Neither calculated nor measured, every value below is a machine-learned model's estimate of what the named method would find. Some random noise has been added.

For a system consisting of a vacancy of S next to Sb on S's site in 2H-MoS2 (P63/mmc), the ML-predicted HSE06 binding energy (neutral pair from neutral constituents, positive = bound) is about 1.5 eV.
Modelling the iron-vacancy pair (Fe$_{\mathrm{i}}$–v$_{\mathrm{Al}}$) in B3 aluminum arsenide with ML-predicted HSE06, one finds that the pair binding energy (neutral pair from neutral constituents, positive = bound) is about 4.27 eV.
The binding energy (> 0 is attractive) for neutral pair from neutral constituents that ML-predicted HSE06 assigns to Si replacing O next to an interstitial Cl atom in baddeleyite (O2Zr) is 3.0 eV.
ML-predicted HSE06 predicts the pair binding energy for neutral defects (positive = bound) for a substitutional sodium impurity at the aluminum site adjacent to a substitutional oxygen impurity at the arsenic site (Na_Al–O_As) in zinc-blende AlAs to be 3.0 eV.
The table lists the ML-predicted HSE06 binding energy (energy released on pairing) for neutral pair from neutral constituents for the (Cr_i + Ag_Zr) complex in monoclinic zirconia as 6.8 eV.
With the ML-predicted HSE06 functional, the E_bind for neutral defects (positive means attraction) for a complex of a Ge dopant on a Sc site and a Pd interstitial defect in C-type Sc2O3 works out to 1.71 eV.
For the Eb (energy cost of separating the pair) for neutral defects for a Fe interstitial complexed with an O interstitial (Feᵢ–Oᵢ) in GaInO₄Zn (P2/m, alloy in an ordered configuration), the ML-predicted HSE06 value is 2.4 eV.
When Hf on Ge's site next to interstitial H in rutile GeO2 (P42/mnm) is treated with ML-predicted HSE06, the binding energy (positive if they attract) (between neutral defects) is 0.9 eV.
For vanadium substituting for cadmium neighboring a nitrogen interstitial in zincblende CdTe (#216), ML-predicted HSE06 gives the pair binding energy (energy released on pairing) for neutral pair from neutral constituents as 4.2 eV.
